Estimated by a model fitted to DFT

[ML-estimated r2SCAN+rVV10] P63/mmc Sm(0001) on F-43m BP(110) (remark: this method failed a lab check: work of separation): interface separation energy = 2.87 J m-2
[ML-estimated r2SCAN+rVV10] P6/mmm NdGa2(0001) on R-3m Ba3As2O8(0001) (remark: this method failed a lab check: work of separation): interface separation energy = 0.84 J m-2